Estimates from a network trained on simulations for real and hypothetical materials (not calculations).

crystal, method, remark, conduction-band offset (second layer minus the first layer) [eV]
junction between InP and Al0.5625Ga0.4375As0.6875Sb0.3125 on a (110) InP substrate, ML-HSE06 + spin-orbit coupling, this method failed a lab check, 0.53
junction between AlAs and ZnTe0.375S0.625 on a (001) GaAs substrate, ML-HSE06 + spin-orbit coupling, this method failed a lab check, 0.01
junction between Hg0.375Cd0.625Se0.625Te0.375 and Mg0.5625Cd0.4375Te on a (001) CdTe substrate, ML-HSE06 + spin-orbit coupling, this method failed a lab check, 1.42
junction between Al0.5625In0.4375As and Ga0.8125In0.1875As on a (001) AlAs0.8125P0.1875 substrate, ML-HSE06 + spin-orbit coupling, this method failed a lab check, -0.35
junction between InAs and Mg0.1875Cd0.8125S on a (001) AlAs0.375Sb0.625 substrate, ML-HSE06 + spin-orbit coupling, this method failed a lab check, 0.50
junction between GaSb0.6875As0.3125 and In0.25Ga0.75As0.6875Sb0.3125 on a (001) GaSb substrate, ML-HSE06 + spin-orbit coupling, this method failed a lab check, -0.29
Al0.25Ga0.75Sb/In0.375Ga0.625Sb on In0.375Ga0.625Sb(110), ML-HSE06 + spin-orbit coupling, this method failed a lab check, -0.18
junction between In0.3125Al0.6875P0.875Sb0.125 and In0.4375Ga0.5625As0.9375Sb0.0625 on a (001) InP substrate, ML-HSE06 + spin-orbit coupling, this method failed a lab check, -0.55
In0.5Al0.5P/Al0.625Ga0.375As on GaAs(001), ML-HSE06 + spin-orbit coupling, this method failed a lab check, 0.19
junction between Ga0.1875In0.8125As and Cd0.25Mg0.75S0.6875Te0.3125 on a (001) In0.875Al0.125As substrate, ML-HSE06 + spin-orbit coupling, this method failed a lab check, 1.13
junction between Ga0.4375In0.5625As and Ga0.375In0.625P on a (001) Si0.25Ge0.75 substrate, ML-HSE06 + spin-orbit coupling, this method failed a lab check, 0.43
junction between InSb0.4375P0.5625 and AlSb on a (001) InP substrate, ML-HSE06 + spin-orbit coupling, this method failed a lab check, 0.54